Task: estimate the ML-HSE06 on a learned potential's paths result for N hopping between interstitial positions in orthorhombic CoSi₂N₃ (Cmc2₁) (ion charge: 2, path: the easiest).
Answer: migration barrier 1.41 eV

Task: estimate the ML-r²SCAN on a learned potential's paths result for V_Zn migration in orthorhombic ZnZrS₃ (Pnma) (ion charge: 2, path: the easiest).
Answer: migration barrier 0.98 eV

Q: What does ML-r²SCAN on a learned potential's paths give for V_O migration in rhombohedral Sc₆WO₁₂ (R3̄) (ion charge: -2, path: the easiest)?
A: The migration barrier is 1.08 eV.

Q: What does ML-r²SCAN on a learned potential's paths give for V_Rh migration in tetragonal Rh₂B (I4/mcm) (path: the easiest)?
A: The migration barrier is 1.70 eV.

Q: What does ML-r²SCAN on a learned potential's paths give for C hopping between interstitial positions in orthorhombic BaAgC (Immm) (path: the easiest)?
A: The migration barrier is 0.82 eV.

Q: What does ML-r²SCAN on a learned potential's paths give for V_Ba migration in tetragonal BaZn₂O₄ (I4₁/a) (ion charge: 2, path: the easiest)?
A: The migration barrier is 1.68 eV.

Task: estimate the ML-HSE06 on a learned potential's paths result for S hopping between interstitial positions in Ruddlesden-Popper Ba₂ZrS₄ (path: the easiest).
Answer: migration barrier 0.51 eV

Q: What does ML-HSE06 on a learned potential's paths give for V_Ag migration in tetragonal AgMg₂AlSe₄ (I4̄2m) (ion charge: 1, path: the easiest)?
A: The migration barrier is 1.21 eV.